Neural-network predictions for materials that may not exist.

compound  method  remark  work of separation [J/m²]
Pnma BiCuS2(001) on Pbcm CaNb2O4(100)  ML-r2SCAN+rVV10  this method failed a lab check  1.20
Cu2ZnSiS4(110)/cubic GaN(100) junction  ML-r2SCAN+rVV10  this method failed a lab check  1.71
Se(10-10)/CaMg2As2(0001) junction, fit 3  ML-r2SCAN+rVV10  this method failed a lab check  0.59
Pm-3m NbRh3(110) on F-43m ZnTe(100)  ML-r2SCAN+rVV10  this method failed a lab check  2.50
RbTbSe2(10-14)/Cu3NbSe4(100) junction  ML-r2SCAN+rVV10  this method failed a lab check  0.88
BeTe(110)/Mg2Sn(111) junction  ML-r2SCAN+rVV10  this method failed a lab check  0.36
Cd(0001)/WS2(0001) junction  ML-r2SCAN+rVV10  this method failed a lab check  0.44
CuSe2(101)/CuInS2(110) junction  ML-r2SCAN+rVV10  this method failed a lab check  0.57